ML-HSEsol gives germanium monosulfide (GeS) (P6<sub>3</sub>mc, hexagonal) (remark: without LO-TO splitting) a highest optical phonon frequency at Γ of 380 cm-1.

ML-r²SCAN gives tetragonal inverse spinel magnesium orthostannate (remark: without LO-TO splitting) a highest optical phonon frequency at Γ of 684 cm-1.

ML-r2SCAN+U gives K<sub>4</sub>Pa<sub>3</sub>TiO<sub>12</sub> (C2/c, monoclinic) (remark: without LO-TO splitting) a highest optical phonon frequency at Γ of 762 cm-1.

ML-r2SCAN+rVV10 gives K2Sc2TeS6 (C2/m) (remark: without LO-TO splitting) a highest optical phonon frequency at Γ of 341 cm-1.

ML-r²SCAN gives Hf4BaO8 (P-1) (remark: without LO-TO splitting) a highest optical phonon frequency at Γ of 696 cm-1.

ML-r2SCAN+rVV10 predicts that SrMn<sub>3</sub>Bi<sub>4</sub>Se<sub>2</sub>S<sub>8</sub> (I-43m, cubic) (remark: without LO-TO splitting) has a highest optical phonon frequency at Γ of 303 cm-1.

ML-HSE predicts that CsTiAgBi<sub>4</sub>O<sub>10</sub> (P-1, triclinic) (remark: without LO-TO splitting) has a highest optical phonon frequency at Γ of 699 cm-1.

ML-r2SCAN+rVV10 predicts that Sm10S19 (Pmma) (remark: without LO-TO splitting) has a highest optical phonon frequency at Γ of 427 cm-1.

ML-r2SCAN+U predicts that RbSr2Cr2F11 (P4/mmm) (remark: without LO-TO splitting) has a highest optical phonon frequency at Γ of 619 cm-1.

ML-r2SCAN+rVV10 predicts that aluminum monotelluride (AlTe) (I4/mmm, tetragonal) (remark: without LO-TO splitting) has a highest optical phonon frequency at Γ of 338 cm-1.

ML-r²SCAN gives vanadium(V) oxide (V<sub>2</sub>O<sub>5</sub>) (C2/c, monoclinic) (remark: without LO-TO splitting) a highest optical phonon frequency at Γ of 970 cm-1.

ML-r2SCANh predicts that K<sub>3</sub>Sr<sub>2</sub>OsO<sub>6</sub> (C2/m, monoclinic) (remark: without LO-TO splitting) has a highest optical phonon frequency at Γ of 633 cm-1.

ML-r²SCAN gives Cu<sub>2</sub>SnTeSe<sub>2</sub> (Imm2, orthorhombic) (remark: without LO-TO splitting) a highest optical phonon frequency at Γ of 220 cm-1.

ML-r2SCAN+U predicts that Ca<sub>3</sub>Cr<sub>2</sub>O<sub>7</sub> (Cmc2<sub>1</sub>, orthorhombic) (remark: without LO-TO splitting) has a highest optical phonon frequency at Γ of 749 cm-1.

ML-r²SCAN gives Ga2GeO4F2 (Pnma) (remark: without LO-TO splitting) a highest optical phonon frequency at Γ of 856 cm-1.

ML-r²SCAN predicts that Bi4Zr3O12 (P-1) (remark: without LO-TO splitting) has a highest optical phonon frequency at Γ of 729 cm-1.